Machine-learning estimates for real and hypothetical materials (not calculations)

[ML-r2SCAN+rVV10 with HSE06 band edges] Bi2Se3(0001) (R-3m) covered by CaF2(111) (Fm-3m): VBM of CaF2 relative to Bi2Se3 = -3.8 eV
[ML-r2SCAN meta-GGA] cubic InCu2Gd (space group Fm-3m): E_f = -0.3 eV atom⁻¹